Within ML-HSE06 with spin–orbit coupling, the interface of In0.1875Al0.8125As0.625P0.375 with Ge0.0625Si0.9375 grown on Ge(110) (remark: this method failed a lab check) is found to have a CBO (Si0.9375Ge0.0625 relative to In0.1875Al0.8125As0.625P0.375) of -0.41 eV.

Li_Ca in orthorhombic CaH2 (calcium hydride) (#62) was studied in ML-r²SCAN with HSE06 band edges (remark: further charges may be stable), where its trap level Et − Ev (+/0) equals 1.07 eV.